None of the values below was calculated or measured; each is a machine-learned estimate of what the named method would yield. Some random noise has been added.

In estimated HSE06, the defect binding energy (pair and separate parts all uncharged, positive means bound) associated with ZrO2 (P21/c) containing an extra Mn atom between lattice sites and the Hf interstitial as nearest neighbours is 0.3 eV.
Applied to the Ba-on-Ti substitution in the first coordination shell of the Pt_i defect in rutile TiO2, estimated HSE06 gives the association energy (energy released on pairing, with all species neutral) as 4.05 eV.
Turning to the O monovacancy paired with one Se atom in place of a host O atom at nearest-neighbour distance in α-quartz SiO2, the estimated HSE06 pair dissociation energy (energy needed to split the neutral pair into isolated neutral defects) amounts to 0.2 eV.
The estimated HSE06 number for the pair stabilization energy (energy saved by combining two neutral defects into a neutral complex) of the Cu_Y substitutional defect directly beside the Zr-on-Y substitution in Y2O3 is 4.30 eV.
For an extra Mn atom on the monolayer with a single Pd adatom as its nearest neighbour in monolayer MoSe2, the pair binding strength (energy by which the neutral pair lies below its separate neutral constituents) expected from estimated HSE06 is about 1.5 eV.
Here the defect-pair binding energy (all species neutral, positive for attraction) for the 1NN complex of a single Li atom replacing Te with Cu occupying one Te site in monolayer MoTe2 is given by estimated HSE06 as 0.3 eV.
Applied to a pair of adjacent defects in Cu2O (Pn-3m) comprising one H atom in place of a host O atom and one O atom in an interstitial position, estimated HSE06 gives the binding energy (energy released when two neutral defects form a neutral pair) as 1.1 eV.
For reference, the estimated HSE06 defect-pair binding energy (all species neutral, positive for attraction) for substitutional Fe on the Zn site with one Bi atom in place of a host Te atom as its nearest neighbour in zinc-blende ZnTe is 2.2 eV.
We consider an interstitial H atom paired with a single F atom replacing O at nearest-neighbour distance in Cu2O (Pn-3m) (remark: all defects neutral), for which the estimated HSE06 pairwise binding energy is about 2.3 eV.
For an empty O lattice site and a vacant O site on neighbouring sites in zircon, ZrSiO4, the estimated HSE06 pair stabilization energy (energy saved by combining two neutral defects into a neutral complex) is about 1.5 eV.
Within the estimated HSE06 approximation, the defect-pair binding energy (all species neutral, positive for attraction) for the Fe interstitial with the Ta_Zr substitutional defect as its nearest neighbour in monoclinic ZrO2 takes the value 0.6 eV.
For reference, the estimated HSE06 binding energy (separated minus paired, all defects neutral) for a defect pair in bulk 2H-WS2 with substitutional Zn on the W site next to the Sb_W substitutional defect is 0.83 eV.
